amorphous Si68Ti19Ge7B6 oxide was studied in ML-r²SCAN+rVV10 (remark: a learned potential made the glass), where its modulus of elasticity equals 58 GPa.